# Predictions of a model fitted to DFT (not first-principles results)

With ML-HSE06, we obtain for Bi₈F₆Ti in P42₁2, #90 a predicted band-gap energy of 1.04 eV. Calculations on Ga–Te glass (21 at.% Ga and 79 at.% Te) with an ML model of a learned potential yield a mass density of 5.46 g/cm^3. Calculations on Au₃K₂O₆Rb in Pca2₁, #29 with ML-r2SCAN yield a static dielectric constant of 6.9. Calculations on TlBa2FeO5 in C2/c with ML-r2SCAN+U and HSE06 yield a static dielectric constant of 18.4.